{"compound": "Mg5Ge2P6", "space_group": "Pbam", "system": "at 300 K", "method": "ML-DFT-r2SCAN", "frequency at 50% cumulative lattice thermal conductivity [cm-1]": 64.2}
{"compound": "RaCu2O3 (radium copper oxide)", "space_group": "Cmmm", "system": "for T = 300 K", "method": "ML-DFT-r2SCAN", "frequency at 50% cumulative lattice thermal conductivity [cm-1]": 55.9}
{"compound": "Sr2ScNpO6", "space_group": "P21/c", "system": "at 300 K", "method": "ML-r2SCAN+U", "frequency at 50% cumulative lattice thermal conductivity [cm-1]": 54.5}
{"compound": "InSiPS", "space_group": "R3m", "system": "at 300 K", "method": "ML-r2SCAN+rVV10", "frequency at 50% cumulative lattice thermal conductivity [cm-1]": 76.8}
{"compound": "Y3VO7", "space_group": "Amm2", "system": "at 300 K", "method": "ML-DFT-r2SCAN", "frequency at 50% cumulative lattice thermal conductivity [cm-1]": 66.2}
{"compound": "CuGaTeS", "space_group": "I212121", "system": "for T = 300 K", "method": "ML-DFT-r2SCAN", "frequency at 50% cumulative lattice thermal conductivity [cm-1]": 34.8}
{"compound": "TlAs3O9", "space_group": "C2221", "system": "for T = 300 K", "method": "ML-DFT-r2SCAN", "frequency at 50% cumulative lattice thermal conductivity [cm-1]": 39.1}
{"compound": "CuInSiSe4", "space_group": "I-4", "system": "for T = 300 K", "method": "ML-r2SCAN+rVV10", "frequency at 50% cumulative lattice thermal conductivity [cm-1]": 32.3}